Please note that all values here are machine-learned estimates of the indicated method's results, not actual calculations or measurements. Some random noise has been added.

Using ML-r²SCAN, we find that the segregation energy for an interstitial Ti atom at the interface that SiGe(110) forms with Pb (remark: an idealized interface) is -1.66 eV.
Modelling interstitial W bound to the Ga2V cluster in diamond cubic silicon (Fd$\bar{3}$m, cubic) with ML-HSE06, one finds that the interstitial trapping energy (energy before capture minus energy after, neutral charge states throughout) is 2.5 eV.
In ML-r²SCAN+rVV10, the relaxed separation work (lower of the values for leaving the impurity on the film or on the substrate) associated with Au(001) deposited over a sheet density of 1.1e15 F atoms per cm² on IrO₂(100) (remark: this method has passed no lab check, and failed one on pairs that react) is about 2.3 J/m^2.
The ML-r²SCAN number for the segregation energy (energy change on moving the dopant from inside the semiconductor to its most stable interface site) of B at a site normally held by Si placed at the MnSi (FeSi type)-on-SiGe(001) interface (remark: an idealized interface) is -0.51 eV.
